ML estimates for possibly hypothetical materials (not simulated directly)

Within ML-r²SCAN, the crystalline Mo3TiN4/a-ZrO2 interface (remark: a learned potential made the glass; this method failed a lab check) is found to have an effective gate work function φm,eff of 3.8 eV.

Li3N (lithium nitride) (space group #176) was studied in ML-r²SCAN, where its estimated band gap equals 1.4 eV.

The (001) surface of In22SnTe32MoPb8 (space group C2/m) was studied in ML-r2SCAN+rVV10, where its surface formation energy equals 0.4 J/m^2.

the largely disordered In3Pt/a-ZrO2 interface was studied in ML-r²SCAN (remark: a learned potential made the glass), where its unrelaxed work of separation equals 0.6 J/m^2.